ML-r2SCAN+rVV10 gives amorphous Mo87Si13 oxide (remark: a learned potential made the glass) a formation energy E_f of -2.3 eV per atom.
ML-r2SCAN+rVV10 predicts that melt-quenched amorphous C0.53Si0.34N0.07B0.06 (2.866 g/cm3) (remark: a learned potential made the glass) has a formation energy E_f of 0.2 eV per atom.
ML-r2SCAN+rVV10 gives melt-quenched amorphous Mg0.7Si0.24Hf0.06O1.3 (remark: a learned potential made the glass) a formation energy E_f of -3.0 eV per atom.
ML-r2SCAN+rVV10 gives melt-quenched amorphous Si0.57Sr0.16Ti0.14Al0.13OxNy (N/(N+O) = 0.6) (remark: a learned potential made the glass) a formation energy E_f of -2.0 eV per atom.
ML-r2SCAN+rVV10 gives melt-quenched amorphous Sc0.92B0.08O1.5 (remark: a learned potential made the glass) a formation energy E_f of -3.7 eV per atom.
ML-r2SCAN+rVV10 gives amorphous Ge42N37Te11P10 (remark: a learned potential made the glass) a formation energy E_f of -0.1 eV per atom.
ML-r2SCAN+rVV10 predicts that melt-quenched amorphous Zr0.39Al0.36Ta0.25O1.945 (remark: a learned potential made the glass) has a formation energy E_f of -3.3 eV per atom.
ML-DFT (r2SCAN) predicts that melt-quenched amorphous H61P21W18 (remark: a learned potential made the glass) has a formation energy E_f of -0.1 eV per atom.
ML-DFT (r2SCAN) gives a-Ir25W36Zn39 (remark: a learned potential made the glass) a formation energy E_f of 0.1 eV per atom.
ML-r2SCAN+rVV10 gives melt-quenched amorphous Nb0.46Ti0.28Si0.26O2.23 (remark: a learned potential made the glass) a formation energy E_f of -3.0 eV per atom.
ML-r2SCAN+rVV10 gives melt-quenched amorphous Ge0.37Al0.37Ga0.26O1.685 (remark: a learned potential made the glass) a formation energy E_f of -2.3 eV per atom.
ML-r2SCAN+rVV10 gives melt-quenched amorphous H22Nb78 (2.067 g/cm3) (remark: a learned potential made the glass) a formation energy E_f of 0.1 eV per atom.
ML-r2SCAN+rVV10 gives melt-quenched amorphous H14O7Si79 (2.207 g/cm3) (remark: a learned potential made the glass) a formation energy E_f of -0.1 eV per atom.
ML-r2SCAN+rVV10 gives amorphous Ta63Si26Al11 oxide (remark: a learned potential made the glass) a formation energy E_f of -3.0 eV per atom.
ML-r2SCAN+rVV10 predicts that melt-quenched amorphous B22C33Ge6N39 (2.987 g/cm3) (remark: a learned potential made the glass) has a formation energy E_f of -0.3 eV per atom.
ML-r2SCAN+rVV10 gives melt-quenched amorphous La0.95Al0.05O1.5 (remark: a learned potential made the glass) a formation energy E_f of -3.6 eV per atom.